amorphous Si18Ge19As63 by ML-r²SCAN with HSE06's shift (remark: a learned potential made the glass; this method failed a lab check) → estimated Tauc band gap 0.97 eV
Al3Ge3HNa4O13 (Cc) by ML-DFT (r2SCAN) → heat of formation -2.34 eV atom⁻¹
Lu/ZnO(000-1) interface by ML-r²SCAN with HSE06 band edges (remark: this method failed a lab check) → electron Schottky barrier -0.08 eV
C11H8Br2 (P-1) by ML-r²SCAN+rVV10 → hole mass 5.1 m0
Fe6PtSb2 (P-62m) by ML-DFT (r2SCAN) → ωp 3.71 eV
BaCoIr (P4/nmm) by ML-r²SCAN+rVV10 → heat of formation -0.05 eV atom⁻¹
Tl(0001)/B-type pentoxide-type Nb2O5(110) interface by ML-r²SCAN+rVV10 (remark: this method failed a lab check) → interfacial work of separation 0.59 J m-2
LiIn5Se8 (Pmma) by ML-r²SCAN+rVV10 → estimated band-gap energy 0.62 eV
glassy SiCaOxNy (Si:Ca = 92:8, O:N = 28:72) by ML-r²SCAN with HSE06's shift (remark: a learned potential made the glass; this method failed a lab check) → estimated Tauc band gap 4.80 eV
Ca(111)/K-terminated cubic perovskite-type KMgF3(001) interface by ML-r²SCAN+rVV10 with HSE06 band edges → electron Schottky barrier 2.11 eV
Ca2GeTe4 (P2_1/c) by ML-hybrid DFT (HSE06) (remark: without LO-TO splitting) → top zone-centre optical mode 249 cm-1
melt-quenched amorphous Co0.72Fe0.24Sc0.04 by ML-DFT (r2SCAN) (remark: a learned potential made the glass) → density 8.21 g/cm3
Pa-3 ZnSe2(110) deposited on Pm-3m KHgF3(100), coincidence cell 2 by ML-r²SCAN+rVV10 with HSE06 band edges → valence-band edge of ZnSe2 above that of KHgF3 1.53 eV
LiCu2FeO4 (lithium copper iron oxide) (C2/c), (11-1) face by ML-DFT (r2SCAN) → ionization potential 4.72 eV
amorphous Sr63Si32Ta5 oxynitride with 34% N by ML-DFT (r2SCAN) (remark: a learned potential made the glass) → formation energy per atom -2.41 eV atom⁻¹
Rb2Sb4O11 (R3m) by ML-DFT (r2SCAN) → hole mass 8.6 m0
NiSi2(110)/1L PdSe2 junction by ML-r²SCAN+rVV10 with HSE06 band edges (remark: this method failed a lab check) → electron Schottky barrier 0.96 eV
amorphous Y68Si32 oxide by ML-DFT (r2SCAN) (remark: a learned potential made the glass) → formation energy per atom -3.47 eV atom⁻¹
MnCr2WO8 (Cmmm) by ML-DFT (r2SCAN) → average electron effective mass 1.73 m0
CaThS3 (calcium thorium sulfide) (Pnma) by ML-hybrid DFT (HSE06) → estimated band-gap energy 2.83 eV
amorphous Mg52Si33Ti15 oxynitride with 36% N by an ML model of a learned potential → density 3.06 g/cm3
glassy Ge0.16Te0.63S0.21 by ML-r²SCAN with HSE06's shift (remark: a learned potential made the glass; this method failed a lab check) → estimated Tauc band gap 0.72 eV
Pm-3m SrZrO3(100) on I4/mmm Na2HgO2(001) by ML-r²SCAN+rVV10 with HSE06 band edges → valence-band edge of SrZrO3 above that of Na2HgO2 0.65 eV
La2S3 (lanthanum sulfide) (R-3c), (11-23) face by ML-DFT (r2SCAN) → ionization potential 5.42 eV